| compound | space group | method | electronic permittivity |
|---|---|---|---|
| GeSc₂O₄F₂ | Pnma, orthorhombic | ML-r²SCAN+U and HSE06 | 3.05 |